ML estimates for known or invented materials (not first-principles results)

ML-r2SCAN meta-GGA gives CeTi2O4 in Cmcm a B_0 of 183 GPa.

ML-r2SCAN meta-GGA predicts that Li2Nb2Se2S9O3 in R3 has a B_0 of 16.7 GPa.

ML-DFT (PBEsol) predicts that Bi6InHf6Sr in P42/n has a B_0 of 59 GPa.

ML-r²SCAN+U gives W2Bi6VS8O8 in P1 a B_0 of 49.5 GPa.

ML-r2SCAN meta-GGA predicts that Ga3Pt2 in P21/c has a B_0 of 144 GPa.

ML-r2SCAN meta-GGA predicts that BaRhRuO6 in P312 has a B_0 of 97 GPa.

ML-r2SCAN meta-GGA gives NpZn3P3 in P63/mmc a B_0 of 81 GPa.

ML-r2SCAN meta-GGA gives MgPd2As in P21/c a B_0 of 112 GPa.